At the ML-HSE level, WSc11F36 (space group P1, triclinic) shows a predicted band-gap energy of 2.94 eV.